Output of a DFT surrogate for real and hypothetical materials (not simulated directly).

orthorhombic TiPb₂O₃ (space group Cmcm) by ML-r2SCAN+U -> density of states at the Fermi energy 0.136 per eV per atom
cubic Pd₄Mo₄Cr₂Al₁₇Hf₂ (space group Fm-3m) by ML-DFT-r2SCAN -> density of states at the Fermi energy 0.324 per eV per atom
monoclinic Mn₃Au₄Zr₂ (space group C2/m) by ML-DFT-r2SCAN -> density of states at the Fermi energy 0.476 per eV per atom
trigonal ScPt₃Fe₂ (space group P-3m1) by ML-DFT-r2SCAN -> density of states at the Fermi energy 0.62 per eV per atom
Sr2ScRh4P3 (space group P-4m2) by ML-DFT-r2SCAN -> density of states at the Fermi energy 0.350 per eV per atom
monoclinic InPtSi₂ (space group P2/m) by ML-SCAN -> density of states at the Fermi energy 0.242 per eV per atom
tetragonal Ni₃MnLa₂As₄ (space group P-4m2) by ML-DFT-r2SCAN -> density of states at the Fermi energy 0.365 per eV per atom
monoclinic RhRuLaH₂ (space group C2/c) by ML-DFT-r2SCAN -> density of states at the Fermi energy 0.381 per eV per atom
MgWRu2 (space group Fm-3m) by ML-DFT-r2SCAN -> density of states at the Fermi energy 0.098 per eV per atom
Sr2Th4Ga3Cu2Rh4 (space group I-4m2) by ML-DFT-r2SCAN -> density of states at the Fermi energy 0.64 per eV per atom
PrLu3SnAs3 (space group P3m1) by ML-DFT-r2SCAN -> density of states at the Fermi energy 0.258 per eV per atom
PtMnP (space group P4/nmm) by ML-DFT-r2SCAN -> density of states at the Fermi energy 0.342 per eV per atom